formula	symmetry	system	method	surface energy [J/m2]
Mg4Zn11BeTe16	#121	(312) face	ML-r2SCAN meta-GGA	0.37
ZnSnSbAs	#9	(10-1) face	ML-r2SCAN+rVV10	0.71